Estimated by a model fitted to DFT

cubic Ir(100)/cubic HoTl(111) was studied in ML-estimated r2SCAN+rVV10, where its interfacial work of separation equals 4.32 J/m^2.
P4/mbm YB4(001) on Pm-3m YbHg(100) was studied in ML-estimated r2SCAN+rVV10, where its interfacial work of separation equals 4.29 J/m^2.